Values estimated by a neural network.

When tetragonal Sr₂NiBiN(1 1 1) surface (P4/mmm) is calculated with ML-r2SCAN, the work function is 3.17 eV. When GdNb3O9 (P-1) is calculated with ML-r2SCAN, the hole eff. mass is 5.9 m_e. When orthorhombic La₇Co₂In₃ (Cmmm) is calculated with ML-r2SCAN, the ΔHf is -0.31 eV/atom. When the (20-1) surface of SnBi2PtSe7 (P21) is calculated with ML-r2SCAN, the specific surface energy is 0.19 J m-2. When tetragonal germanium dioxide (110) on top of InGaAs₂ (100) [zincblende (110)] is calculated with ML-r2SCAN+rVV10 (remark: this method failed a lab check), the work of separation is 0.80 J m-2. When rhombohedral Na₄Sc₃VO₈ (R3̄m) is calculated with ML-r2SCAN+U+rVV10, the bulk modulus B is 122 GPa. When GaO(OH) (R3m) is calculated with ML-HSE06, the estimated band gap Eg is 5.52 eV. When the Hf₃Bi–a-HfO₂ interface is calculated with ML-r2SCAN (remark: a learned potential made the glass), the work per unit area to separate the interface without relaxation is 2.29 J m-2.